Surrogate-model predictions

When P-3m1 Ti2O(01-11) on P63/mmc Mg(10-11) is calculated with ML-r²SCAN+rVV10, the interface separation energy is 1.87 J/m2.

We ran ML-r²SCAN+rVV10 on Fm-3m PtSn2(110) on R-3c Ni3C(01-12) and found that its interface separation energy is 2.93 J/m2.

When C2/m Ni3Sn4(20-1) on Cmc21 Cs2S3(110) is calculated with ML-r²SCAN+rVV10 (remark: this method failed a lab check: work of separation), the interface separation energy is 0.54 J/m2.

We ran ML-r²SCAN+rVV10 on a film of YMg (100) [Pm-3m] on Ta$_{5}$B$_{6}$ (010) [Cmmm] and found that its interface separation energy is 3.63 J/m2.

We ran ML-r²SCAN+rVV10 on a film of MoSe$_{2}$ (0001) [P6$_{3}$/mmc] on RbLaO$_{2}$ (10-14) [R-3m] and found that its interface separation energy is 0.43 J/m2.

We ran ML-r²SCAN+rVV10 on a film of Cu$_{2}$SnTe$_{3}$ (101) [Imm2] on Dy (0001) [P6$_{3}$/mmc] and found that its interface separation energy is 2.07 J/m2.

We ran ML-r²SCAN+rVV10 on a film of Ta (110) [Im-3m] on ErMg (100) [Pm-3m] and found that its interface separation energy is 2.95 J/m2.

We ran ML-r²SCAN+rVV10 on a film of Ni$_{3}$P (100) [I-4] on C (111) [Fd-3m] (remark: this method failed a lab check: work of separation) and found that its interface separation energy is 4.34 J/m2.

When a film of Mo$_{2}$N (101) [I4$_{1}$/amd] on Ti$_{2}$O (01-11) [P-3m1] is calculated with ML-r²SCAN+rVV10, the interface separation energy is 3.7 J/m2.

When a film of TbTe (100) [Fm-3m] on Nb$_{3}$B$_{4}$ (001) [Immm] is calculated with ML-r²SCAN+rVV10, the interface separation energy is 2 J/m2.

We ran ML-r²SCAN+rVV10 on a film of Y$_{3}$Ge$_{5}$ (010) [Fdd2] on RuB$_{2}$ (001) [Pmmn] and found that its interface separation energy is 3.23 J/m2.

When a film of Tm (0001) [P6$_{3}$/mmc] on CoSi (111) [P2$_{1}$3] is calculated with ML-r²SCAN+rVV10, the interface separation energy is 4.43 J/m2.

We ran ML-r²SCAN+rVV10 on a film of Co$_{2}$Si (001) [Pnma] on SrH$_{2}$ (100) [Pnma] (remark: this method failed a lab check: work of separation) and found that its interface separation energy is 1.59 J/m2.

We ran ML-r²SCAN+rVV10 on a film of V (111) [Im-3m] on Pt$_{2}$Te$_{3}$ (0001) [R-3m] and found that its interface separation energy is 2.94 J/m2.

When a film of Mn$_{2}$Au (110) [I4/mmm] on Sn (101) [I4$_{1}$/amd] is calculated with ML-r²SCAN+rVV10, the interface separation energy is 1.77 J/m2.

We ran ML-r²SCAN+rVV10 on a film of Ta$_{3}$B$_{2}$ (110) [P4/mbm] on CuAl (11-2) [C2/m] and found that its interface separation energy is 4.07 J/m2.